Machine-learning estimates, not calculations

## P63/mmc RhTe(10-10) on P4/mmm CoPt(101)
estimated r²SCAN+rVV10 results
work of separation per unit area: 1.67 J m⁻²

## tetragonal NbAs(001)/tetragonal CoGa3(001) stack
estimated r²SCAN+rVV10 results
work of separation per unit area: 3.74 J m⁻²

## Pnma Ba3GeO(010) on Cmc21 Bi2GeO5(100)
estimated r²SCAN+rVV10 results
work of separation per unit area: 1.21 J m⁻²

## rhombohedral MoS2(0001)/tetragonal ZnGeAs2(100) stack
estimated r²SCAN+rVV10 results
work of separation per unit area: 0.22 J m⁻²